At1 Cd2 Ni2 O10 Ra1 in P21, No. 4
functional: ML-HSE06
ion-clamped dielectric constant: 5.19